Output of a DFT surrogate:

Calculations on F vacancy (V(F)) diffusion in FNi2O4P (C2/c, No. 15) (ion charge: -1, path: the easiest) with ML-r²SCAN on a learned potential's paths yield a diffusion barrier of 0.99 eV.